Within ML-r2SCAN meta-GGA, a neutral Sc-site vacancy in ScRh<sub>6</sub>Ge<sub>6</sub> (Amm2, orthorhombic) (under scandium-rich conditions) is found to have a formation energy of 3.07 eV. Within ML-r2SCAN meta-GGA, a neutral La-site vacancy in LaNi<sub>2</sub>SnN (Cmcm, orthorhombic) (under lanthanum-rich conditions) is found to have a formation energy of 4.98 eV. Within ML-r2SCAN meta-GGA, a neutral Si-site vacancy in CaPd<sub>2</sub>Si<sub>2</sub> (P4/nmm, tetragonal) (under silicon-rich conditions) is found to have a formation energy of 1.15 eV. Within ML-r2SCAN+U, a neutral O vacancy in MgAs2O6 (P-31m) (O-rich) is found to have a formation energy of 4.24 eV. Within ML-r2SCAN meta-GGA, a neutral Y-site vacancy in Y<sub>2</sub>O<sub>3</sub> (Ia-3, cubic) (under yttrium-rich conditions) is found to have a formation energy of 14.13 eV. A neutral O-site vacancy in K<sub>2</sub>PaTe<sub>3</sub>O<sub>12</sub> (R-3m, rhombohedral) (under oxygen-rich conditions) was studied in ML-r2SCAN meta-GGA, where its formation energy equals 1.60 eV. A neutral S-site vacancy in SrAl<sub>2</sub>S<sub>4</sub> (I422, tetragonal) (under sulfur-rich conditions) was studied in ML-r2SCAN+rVV10, where its formation energy equals 4.09 eV. Within ML-r2SCAN meta-GGA, a neutral Zn-site vacancy in CoReZn (C2/m, monoclinic) (under zinc-rich conditions) is found to have a formation energy of 1.48 eV. Within ML-r2SCAN meta-GGA, a neutral Ru vacancy in YHf2Ru (P4/mmm) (Ru-rich) is found to have a formation energy of 2.87 eV. A neutral N-site vacancy in Ca<sub>2</sub>ZrN<sub>3</sub> (P-3m1, trigonal) (under nitrogen-rich conditions) was studied in ML-r2SCAN meta-GGA, where its formation energy equals -0.58 eV. A neutral Cu-site vacancy in Cu<sub>4</sub>Al<sub>3</sub>Si (R3, rhombohedral) (under copper-rich conditions) was studied in ML-r2SCAN meta-GGA, where its formation energy equals 0.28 eV. A neutral Rh-site vacancy in Y<sub>2</sub>RhZn<sub>3</sub> (Cm, monoclinic) (under rhodium-rich conditions) was studied in ML-r2SCAN meta-GGA, where its formation energy equals 2.12 eV.